# Properties predicted by machine learning (not calculations)

formula & theory & remark & work of separation [J/m^2] \\
\hline
hexagonal Sr(10-10)/tetragonal CuBSe$_2$(101), fit 2 & ML-r2SCAN+rVV10 & this method failed a lab check & 1.8 \\
Ia-3 In2O3(110) on P42/nmc ZrO2(100) & ML-r2SCAN+rVV10 & this method failed a lab check & 3.0 \\